| compound | theory | remark | work of adhesion (at most twice the metal's surface energy) [J/m²] |
|---|---|---|---|
| Y (0001) on top of Pt-terminated PtCoO₂ (0001) | ML-r2SCAN+rVV10 | this method failed a lab check | 2.30 |
| Sc(0001) on CaF2(110) (fluorite structure) | ML-r2SCAN+rVV10 | this method failed a lab check | 0.93 |
| Sn (100) on top of Si-terminated La₂SiO₅ (010) | ML-r2SCAN+rVV10 | this method failed a lab check | 0.53 |
| Co (0001) on top of MoB (110) | ML-r2SCAN+rVV10 | this method failed a lab check | 4.15 |
| Cd (0001) on top of LaOBr (001) | ML-r2SCAN+rVV10 | this method failed a lab check | 0.274 |
| Ag (001) on top of YF₃ (001) | ML-r2SCAN+rVV10 | this method failed a lab check | 0.56 |
| Hf (0001) on top of rutile-structured TiO₂ (100) | ML-r2SCAN+rVV10 | this method failed a lab check | 2.89 |
| W (110) on top of Sr-terminated SrVO₃ (001) | ML-r2SCAN+rVV10 | this method failed a lab check | 1.33 |
| CuPd(110) on TaN-ended Ta2N(−12−11) (ε-Fe2N structure) | ML-r2SCAN+rVV10 | this method failed a lab check | 3.93 |
| W (110) on top of Ta₃N₅ (011) | ML-r2SCAN+rVV10 | this method failed a lab check | 2.66 |
| TiN (001) on top of B-terminated VB₂ (0001) | ML-r2SCAN+rVV10 | this method failed a lab check | 2.33 |
| Sc (0001) on top of brookite-structured TiO₂ (110) | ML-r2SCAN+rVV10 | this method failed a lab check | 2.92 |
| Ni (001) on top of VB (101) | ML-r2SCAN+rVV10 | this method failed a lab check | 4.97 |
| Fe (110) on top of NiGe (111) | ML-r2SCAN+rVV10 | this method failed a lab check | 3.47 |
| CuZn (110) on top of N-terminated Ta₂N (0001) | ML-r2SCAN+rVV10 | this method failed a lab check | 1.74 |
| Ir (001) on top of HfC (001) | ML-r2SCAN+rVV10 | this method failed a lab check | 3.89 |
| Cr (110) on top of Mo₂N (100) | ML-r2SCAN+rVV10 | this method failed a lab check | 3.78 |
| Tl (0001) on top of Sr-terminated SrHfO₃ (101) | ML-r2SCAN+rVV10 | this method failed a lab check | 0.61 |
| Pb (001) on top of Ti-terminated Ti₂SnC (0001) | ML-r2SCAN+rVV10 | this method failed a lab check | 0.94 |
| Pt (001) on top of B-terminated W₂B (001) | ML-r2SCAN+rVV10 | this method failed a lab check | 4.74 |
| Sb (0001) on top of TiC (110) | ML-r2SCAN+rVV10 | this method failed a lab check | 0.60 |
| Sb (0001) on top of corundum-structured Al₂O₃ (0001) | ML-r2SCAN+rVV10 | this method failed a lab check | 0.416 |
| Pt (111) on top of LaAlO₃ (10−10) | ML-r2SCAN+rVV10 | this method failed a lab check | 1.14 |
| Ga (010) on top of La₂O₃ (0001) | ML-r2SCAN+rVV10 | this method failed a lab check | 0.85 |
| Ir (001) on top of TaB (111) | ML-r2SCAN+rVV10 | this method failed a lab check | 5.7 |
| Ca (001) on top of Y₂Si₂O₇ (111) | ML-r2SCAN+rVV10 | this method failed a lab check | 0.97 |
| Ag (111) on top of TaSi₂ (10−11) | ML-r2SCAN+rVV10 | this method failed a lab check | 2.31 |
| Cu₃Au (111) on top of LiYF₄ (101) | ML-r2SCAN+rVV10 | this method failed a lab check | 0.439 |
| Rh(111) on MoO2(010) (tugarinovite structure) | ML-r2SCAN+rVV10 | this method failed a lab check | 1.77 |
| Pb (001) on top of Ta₂Si (101) | ML-r2SCAN+rVV10 | this method failed a lab check | 0.92 |
| Ta (110) on top of Nb-terminated Nb₂AlC (0001) | ML-r2SCAN+rVV10 | this method failed a lab check | 5.3 |
| Ag (111) on top of W₂B (101) | ML-r2SCAN+rVV10 | this method failed a lab check | 2.51 |